Task: estimate the ML-DFT-r2SCAN result for V<sub>3</sub>B<sub>2</sub>/InGaP<sub>2</sub>(001).
Answer: interfacial energy 0.8 J/m2

Q: What does ML-DFT-r2SCAN give for HgCaSeTe(10-10) surface (P3m1)?
A: The specific surface energy is 0.2 J/m2.

Q: What does ML-r2SCAN+rVV10 give for monolayer TiS3 on Al(100)?
A: The unrelaxed interfacial cleavage energy is 2.4 J/m2.

Task: estimate the ML-r2SCAN+rVV10 result for Cs3KAl4Br16 (Pnma) (at 300 K).
Answer: κ<sub>L</sub> (isotopically pure) 0.24 W/(m K)

Task: estimate the ML-DFT-r2SCAN result for Mg3Mo3S4O8 (Pnma).
Answer: ion-clamped dielectric constant 4.5

Task: estimate the ML-r2SCAN with HSE06 band edges result for Ni at an interstitial site in Ta<sub>2</sub>SnTeO<sub>10</sub> (P1) (in the growth that favours it most) (remark: further charges may be stable).
Answer: ΔH<sub>f</sub> (E<sub>F</sub> = E<sub>VBM</sub> + E<sub>g</sub>/2) 0.5 eV

Q: What does ML-r2SCANh give for CaB<sub>4</sub>S<sub>7</sub> (Pmn2<sub>1</sub>)?
A: The static k value is 12.

Q: What does an ML model of a dielectric-dependent hybrid + spin-orbit coupling give for a PbTiO<sub>3</sub>/AgNbO<sub>3</sub> heterostructure, (001) orientation, at the in-plane lattice constant of SrTiO<sub>3</sub> (remark: this method failed a lab check)?
A: The CBO (AgNbO<sub>3</sub> relative to PbTiO<sub>3</sub>) is -0.5 eV.

Task: estimate the ML-HSE06 + spin-orbit coupling result for AlAs0.5625Sb0.4375/InP on InSb(110) (remark: this method failed a lab check).
Answer: CBO (InP relative to AlAs<sub>0.5625</sub>Sb<sub>0.4375</sub>) -0.7 eV

Task: estimate the ML-DFT-r2SCAN result for Cu<sub>2</sub>Ge<sub>2</sub>O<sub>5</sub> (C2).
Answer: hole eff. mass 6 mₑ

Q: What does ML-DFT-r2SCAN give for Sc<sub>2</sub>La<sub>2</sub>SrO<sub>7</sub> (P4<sub>2</sub>/mnm)?
A: The electron effective mass m* is 1.3 mₑ.

Q: What does ML-DFT-r2SCAN give for Si<sub>32.6</sub>Mg<sub>6.7</sub>O<sub>38.2</sub>N<sub>22.5</sub> glass (remark: a learned potential made the glass)?
A: The predicted electronic band gap taking tail states into account is 3.5 eV.

Q: What does ML-r2SCAN+rVV10 give for the Cu(001)/ZrSi(210) interface (remark: this method failed a lab check)?
A: The ideal work of separation (W<sub>sep</sub>) is 3.0 J/m2.

Task: estimate the ML-r2SCAN+rVV10 result for cubic LaSn<sub>3</sub>(100) grown on tetragonal Ag<sub>4</sub>SiO<sub>4</sub>(101) (remark: this method failed a lab check).
Answer: separation work 2.3 J/m2

Q: What does ML-HSEsol give for AgThLiAs<sub>2</sub> (P-3m1)?
A: The static k value is 23.

Q: What does ML-DFT-r2SCAN give for SiNi<sub>2</sub>Se<sub>2</sub>O<sub>2</sub> (P2<sub>1</sub>/m)?
A: The electron effective mass m* is 3 mₑ.

Q: What does ML-DFT-r2SCAN give for a film of Cr<sub>3</sub>Pt on a-ZrO<sub>2</sub> (remark: a learned potential made the glass)?
A: The work of separation with slabs frozen at the interface geometry is 2.9 J/m2.

Q: What does ML-r2SCAN+rVV10 give for Al<sub>2</sub>CaSe<sub>4</sub> (I422)?
A: The predicted E<sub>g</sub> is 3.3 eV.

Q: What does ML-DFT-r2SCAN give for WMgYNaN<sub>4</sub> (P2<sub>1</sub>/c)?
A: The static k value is 11.

Q: What does ML-DFT-r2SCAN give for Fe<sub>2</sub>CdO<sub>4</sub>(110) surface (Fd-3m)?
A: The valence band maximum below the vacuum level is 5.1 eV.

Q: What does ML-HSE06 + spin-orbit coupling give for a ZnTe/In<sub>0.25</sub>Al<sub>0.75</sub>As<sub>0.1875</sub>Sb<sub>0.8125</sub> heterostructure, (001) orientation, at the in-plane lattice constant of GaSb (remark: this method failed a lab check)?
A: The CBO (In<sub>0.25</sub>Al<sub>0.75</sub>As<sub>0.1875</sub>Sb<sub>0.8125</sub> relative to ZnTe) is -0.1 eV.

Task: estimate the ML-r2SCAN+D3 result for amorphous As29Si13Se58 (remark: a learned potential made the glass).
Answer: energy of formation -0.2 eV per atom

Q: What does ML-DFT-r2SCAN give for amorphous Se63Y29Ti8 oxynitride with 9% N (remark: a learned potential made the glass)?
A: The energy of formation is -2.1 eV per atom.

Q: What does ML-HSE06 + spin-orbit coupling give for a Zn<sub>0.25</sub>Cd<sub>0.75</sub>Se/In<sub>0.375</sub>Al<sub>0.625</sub>As<sub>0.5625</sub>P<sub>0.4375</sub> heterostructure, (110) orientation, at the in-plane lattice constant of ZnTe (remark: this method failed a lab check)?
A: The CBO (In<sub>0.375</sub>Al<sub>0.625</sub>As<sub>0.5625</sub>P<sub>0.4375</sub> relative to Zn<sub>0.25</sub>Cd<sub>0.75</sub>Se) is 0.5 eV.

Q: What does ML-r2SCAN+rVV10 give for tetragonal ZnGa<sub>2</sub>S<sub>4</sub>(100) grown on rhombohedral Al<sub>2</sub>O<sub>3</sub>(0001) (remark: this method failed a lab check)?
A: The separation work is 0.3 J/m2.

Task: estimate the ML-r2SCAN with HSE06 band edges result for Rh2Sn on BeTe(001) (remark: this method failed a lab check).
Answer: Schottky barrier to the conduction band 2.0 eV

Q: What does ML-DFT-r2SCAN give for RhAlO<sub>3</sub> (P6<sub>3</sub>/mmc)?
A: The ion-clamped dielectric constant is 5.7.

Q: What does ML-r2SCAN+rVV10 give for BiNiZr<sub>2</sub> (P2<sub>1</sub>/m)?
A: The predicted E<sub>g</sub> is 0.0 eV.

Task: estimate the ML-r2SCAN+rVV10 with HSE06 band edges result for the tetragonal Mo<sub>2</sub>N(100)/tetragonal CuGaS<sub>2</sub>(101) interface (remark: this method failed a lab check).
Answer: Schottky barrier to the conduction band 1.1 eV

Q: What does ML-r2SCAN with HSE06 band edges give for Ca replacing Na in Na<sub>3</sub>BP<sub>2</sub> (P2<sub>1</sub>/c) (remark: further charges may be stable)?
A: The (0/1−) CTL above the VBM is 2.3 eV.

Task: estimate the ML-HSE06 + spin-orbit coupling result for Hg0.25Cd0.5625Mg0.1875S/In0.0625Al0.9375As on GaAs(110) (remark: this method failed a lab check).
Answer: CBO (In<sub>0.0625</sub>Al<sub>0.9375</sub>As relative to Hg<sub>0.25</sub>Cd<sub>0.5625</sub>Mg<sub>0.1875</sub>S) 0.9 eV

Task: estimate the ML model of the study of a defect (r2SCAN, against HSE06's band edges) result for interstitial H in SrNb8O14 (Pbam) (remark: further charges may be stable).
Answer: defect formation energy E<sub>f</sub> (E<sub>F</sub> at midgap, most favorable chemical potentials) 0.0 eV